| Compound | Symmetry | Case | Functional | Isotopically pure lattice thermal conductivity [W/(m K)] |
|---|---|---|---|---|
| Ba2GeSe5 | P21/c | temperature: 300 K | ML-r2SCAN+rVV10 | 0.8 |